We used a machine-learned model to estimate what the named method would give for every value below; these are not calculations or measurements. Some random noise has been added.

Property: energy of segregation (dopant at the optimal interface site minus dopant in the semiconductor); system: an extra aluminum atom between lattice sites at the interface between V3Ge (relaxed from COD 1538974) and SiGe (001) (remark: an idealized interface); ML-predicted r2SCAN meta-GGA value: -2.8 eV.
The table lists the ML-predicted HSE06 hybrid DFT association energy (neutral defects, isolated defects minus complex) for a complex of the silicon vacancy and substitutional lithium on the germanium site in zinc-blende Si<sub>0.5</sub>Ge<sub>0.5</sub> (F-43m, chemically ordered alloy) as 2.4 eV.
The relaxed separation work obtained with ML-predicted r2SCAN meta-GGA for the Pt (111)/O-terminated PtCoO2 (0001) boundary decorated with hydrogen at an areal density of 12.5 nm^-2 (remark: not checked against measurements) is 0.4 J/m².
For reference, the ML-predicted r2SCAN meta-GGA segregation energy (best interface site versus semiconductor bulk, negative values favour pile-up) for the hafnium interstitial in the interfacial region of Ca5Ge3/Ge (001) (remark: an idealized interface) is -1.35 eV.
In the case of the bismuth-on-Ge substitution sitting between the W film and the Ge (001) surface (remark: an idealized interface), the interface segregation energy (referenced to the dopant inside the semiconductor, negative if the best interface site attracts it) from ML-predicted r2SCAN meta-GGA is -1.2 eV.
For reference, the ML-predicted r2SCAN meta-GGA relaxed work of separation (cost per unit area of detaching the film, with the impurity on the more favourable face) for Pt (001) on PtCoO2 (11-20) with 3.5 atoms of oxygen per square nanometre trapped beneath the film (remark: not checked against measurements) is 1.9 J/m².
